In2NiIr5B2 (space group P4/mbm), (110) surface plane by ML-RPBE -> adsorption energy of H by RPBE -0.57 eV
Zn9Ge2BiAs6 (space group C2), (100) surface by ML-DFT (r2SCAN) -> adsorption energy of F by r2SCAN -0.67 eV
Ag5Se2S (space group Imm2), (100) surface plane by ML-RPBE -> adsorption energy of H by RPBE 0.01 eV
Zr3Ni3C (space group Fd-3m), (111) surface plane by ML-DFT (r2SCAN) -> adsorption energy of O by r2SCAN -3.06 eV
U3Co2Ge3 (space group Cmcm), (010) surface by ML-RPBE -> adsorption energy of O by RPBE -1.60 eV
CeZn2In2 (space group I4/mmm), (112) surface plane by an ML model of the study of adsorption in HSE06 (starting from r²SCAN's structures) -> adsorption energy of S by HSE06 -1.79 eV
Ba2PdPtBi4 (space group Amm2), (100) surface by an ML model of the study of adsorption in HSE06 (starting from r²SCAN's structures) -> adsorption energy of H by HSE06 -0.01 eV
Cu2IrGa (space group Fm-3m), (110) surface plane by ML-RPBE -> adsorption energy of N by RPBE 0.56 eV
Ta4Pt9Zn27 (space group C2/m), (201) surface plane by an ML model of the study of adsorption in HSE06+D4 (starting from r²SCAN's structures) -> adsorption energy of H by HSE06+D4 -0.81 eV
HfZrZnAl (space group I-4m2), (116) surface plane by ML-RPBE -> adsorption energy of H by RPBE -0.85 eV
TiV3 (space group Fm-3m), (210) surface plane by ML-DFT (r2SCAN) -> adsorption energy of H2O by r2SCAN -0.97 eV
Sc2Co3Ga4 (space group Fmmm), (102) surface plane by ML-RPBE -> adsorption energy of CO by RPBE -1.61 eV
LaNbVB6 (space group Amm2), (001) surface by ML-DFT (r2SCAN) -> adsorption energy of H2O by r2SCAN -1.05 eV
Cu2GeS3 (space group Cmc21), (100) surface by ML-DFT (r2SCAN) -> adsorption energy of F by r2SCAN 1.00 eV
Al2RuO6 (space group P-421m), (101) surface plane by an ML model of the study of adsorption in HSE06+D4 (starting from r²SCAN's structures) -> adsorption energy of H by HSE06+D4 -2.18 eV
Rh2Ti3Si7Te (space group P1), (001) surface plane by ML-RPBE -> adsorption energy of CO by RPBE -0.73 eV